Estimates from a network trained on simulations for known or invented materials (not first-principles results):

1. C₁₈H₁₃AuFP in P1̄, no. 2, (11̄0) surface: ML-r2SCAN+rVV10 surface energy 0.09 J/m2
2. K₂Tl₂OsO₆ in Pmna, no. 53, (101) surface: ML-r2SCAN surface energy 0.29 J/m2
3. Ba₈Na₂Nb₃Ag₅Sn₄ in P4₂/mnm, no. 136, (301) surface: ML-r2SCAN surface energy 0.54 J/m2
4. Ca7TaGe2N9 in P21/m, (111) surface: ML-r2SCAN surface energy 1.10 J/m2
5. BaYSi in Pnma, no. 62, (201) surface: ML-r2SCAN surface energy 0.64 J/m2
6. Ni₂CuB₂ in P4/mbm, no. 127, (100) surface: ML-r2SCAN surface energy 2.14 J/m2
7. Ni₆OsSb in Fm3̄m, no. 225, (331) surface: ML-r2SCAN surface energy 1.91 J/m2
8. CdGeP₂ in R3̄m, no. 166, (0001) surface: ML-r2SCAN+rVV10 surface energy 0.53 J/m2
9. LaZn₁₂ in I4/mmm, no. 139, (001) surface: ML-r2SCAN surface energy 1.12 J/m2
10. Sr4Zr3TiO12 in P1, (101) surface: ML-r2SCAN surface energy 1.28 J/m2
11. Sc₁₄Cu₂P₆S₇ in P6₃/mmc, no. 194, (101̄1) surface: ML-r2SCAN surface energy 1.23 J/m2
12. Hf₂BP in R3m, no. 160, (011̄2) surface: ML-r2SCAN surface energy 1.97 J/m2